About these data: all values are estimated by a machine-learned model of the named method and are neither calculated nor measured. Some random noise has been added.

Note on an adsorbed vanadium atom and C occupying one Te site on neighbouring sites in monolayer MoTe2: defect-pair binding energy (all species neutral, positive for attraction) with ML-estimated HSE06 is 0.27 eV.
Checked the ML-estimated HSE06 neutral complex binding energy for the Fe-on-W substitution directly beside interstitial Mn in bulk 2H-WSe2 and got 2.3 eV.
For the binding energy (cost of moving the two defects far apart, all species neutral) for the first-neighbour pair formed by one As atom in place of a host O atom and Cl at an interstitial site in anatase TiO2, the ML-estimated HSE06 value is about 2.0 eV.
With the ML-estimated HSE06 functional, the complex binding energy (sum of the two neutral formation energies minus that of the neutral pair) for B at an interstitial site and interstitial C in adjacent positions in the wurtzite ZnO lattice works out to 2.5 eV.
